compound, space group, functional, remark, result
F-43m InSb(111)B on I-42d CuInS2(110), -, ML-r2SCAN+rVV10 with HSE06 band edges, -, valence-band offset (InSb minus CuInS₂) 0.84 eV
AlCuHg₃Bi₄Se₁₁, "P-1, #2", "ML-HSE06 with spin-orbit coupling where it matters, averaged at 300 K, over all directions", -, average effective mass of holes with the HSE06 hybrid functional 1.10 m_e
C₆H₅BrN₂O (1 0 -2), "P2₁/c, #14", ML-r2SCAN+rVV10, -, valence band maximum below the vacuum level 5.73 eV
"a-Ta₂O₅–GeO₂ (75.4 mol% Ta₂O₅, 24.6 mol% GeO₂)", -, ML-r2SCAN with HSE06's shift, a learned potential made the glass; this method failed a lab check, predicted Tauc band gap 4.74 eV